To the reader: each result here is what a machine-learned model estimates the named functional would give, not a calculation or measurement. Some random noise has been added.

The impurity-modified work of separation that ML-estimated r2SCAN+rVV10 assigns to the TiN (001)/Ti-terminated 211 MAX-structured Ti2AlC (0001) stack with an amount of P equivalent to 0.14 ML between the layers (remark: this method has passed no lab check, and failed one on pairs that react) is 1.3 J/m2.
The predicted energy of segregation (dopant at the optimal interface site minus dopant in the semiconductor) for the Se-on-Si substitution at the buried interface of a-HfO2-covered Si3Ge (001) (remark: an idealized interface; a learned potential made the glass), using ML-estimated r²SCAN, is about -1.1 eV.
Modelling Ta (110) bonded to MoSi-terminated A15-structured Mo3Si (001) with an amount of Cl equivalent to 3/4 ML in between (remark: not checked against measurements) with ML-estimated r²SCAN, one finds that the work of separation (relaxed separated slabs minus the joined interface, per unit area, with the impurity on its preferred side) is 0.13 J/m2.
According to ML-estimated HSE06, the binding energy E_b (energy released on pairing) for neutral defects for Pt on Ge's site next to Ta on Ge's site in zinc-blende SiGe (F-43m, an ordered alloy) equals about 1.1 eV.
According to ML-estimated r²SCAN, the work of separation (relaxed, with the impurity staying on whichever surface gives the lower energy) for Sr (001) on BaO-terminated cubic perovskite-structured BaZrO3 (001) with C at a dose of 1.0e15 cm^-2 where the two meet (remark: not checked against measurements) equals about 0.53 J/m2.
Note on C at an interstitial site at the plane of contact between Ir2Si (Co2Si type) and Si (110) (remark: an idealized interface): best-site segregation energy (interface minus semiconductor interior) with ML-estimated r²SCAN is about -3.6 eV.
For the film-substrate work of separation (including relaxation, with the impurity remaining on the surface where it is more stable) of the Bi (0001)-on-fluorite-structured ThO2 (111) interface carrying Cl at 0.57 monolayer coverage (remark: not checked against measurements), ML-estimated r²SCAN yields 0.25 J/m2.
We consider the complex formed by an indium dopant on an aluminum site and a zinc dopant on an aluminum site (InAl–ZnAl) in zinc-blende AlAs (F-43m), for which the ML-estimated HSE06 binding energy (positive if they attract) (between neutral defects) is 0.47 eV.
The ML-estimated HSE06 result for the interstitial trapping energy (energy before capture minus energy after, neutral charge states throughout) of one Ru atom in an interstitial position bound to a vacancy with two As on neighbouring lattice sites in diamond-cubic Ge is 3.3 eV.
If you need the binding energy (positive if they attract) (between neutral defects) for a vacancy of O next to B on Al's site in rhombohedral LaAlO3 (R-3c), ML-estimated HSE06 gives about 1.2 eV.
In ML-estimated HSE06, the binding energy Eb (neutral defects, positive means attraction) associated with Na on Ge's site next to interstitial Ti in alpha-quartz GeO2 (P3121) is about 8.56 eV.
The ML-estimated r²SCAN data give the segregation energy (dopant energy at the best interface site minus that inside the semiconductor) for the Sn-on-Si substitution at the boundary between SiGe (001) and a film of Gd3Si5 (remark: an idealized interface) as -0.4 eV.
[ML-estimated r²SCAN] The energy of segregation (dopant at the optimal interface site minus dopant in the semiconductor) for an extra Hf atom between lattice sites at the plane of contact between IrGe and SiGe (110) (remark: an idealized interface) is -3.10 eV.
For an O–Si defect pair (O_{i}–Si_{Sr}) in antiferrodistortive strontium titanium oxide, ML-estimated HSE06 gives the binding energy (positive if they attract) (between neutral defects) as 5.0 eV.
ML-estimated HSE06 predicts the binding energy (positive if they attract) (between neutral defects) for the (P_As–O_i) defect complex in B3 aluminum arsenide to be about 0.3 eV.
